Crystal; Space group; Theory; Refractive index for 589 nm light polarised parallel to the c-axis
Fe4O3Br5; Cmcm; ML-r2SCAN+U shifted to the HSE06 gap; 2.49
Ag3NbTe2Se2; Cmm2; ML-r2SCAN+rVV10 shifted to the HSE06 gap; 3.15
Fr2NiO2; I4/mmm; ML-r2SCAN+U+rVV10 shifted to the HSE06 gap; 1.99
IrSF; R3m; ML-r2SCAN shifted to the HSE06 gap with spin–orbit coupling; 2.45
MoTeO5; Pbcm; ML-r2SCAN shifted to the HSE06 gap with spin–orbit coupling; 2.38
KCaMoF6; P-31c; ML-r2SCAN+U shifted to the HSE06 gap; 1.44
K2VCrBr4F8; P312; ML-r2SCAN+rVV10 shifted to the HSE06 gap; 1.89
Cs4TlAsCl12; P4/n; ML-r2SCAN+rVV10 shifted to the HSE06 gap; 2.04